Machine-learning estimates, not calculations

Crystal	Functional	Remark	Ideal work of separation (W<sub>sep</sub>) [J m⁻²]
orthorhombic ScGe (010)/cubic K<sub>2</sub>O (111) junction	ML-predicted r²SCAN+rVV10	this method failed a lab check: work of separation	0.64
β′-NbRu (101)/tetragonal Ni<sub>3</sub>P (101) junction	ML-predicted r²SCAN+rVV10	-	4.03